{"formula": "GaRhScSi2", "sg": "I-4m2", "xc": "ML-r2SCAN", "interband ε2 (3 eV)": 16}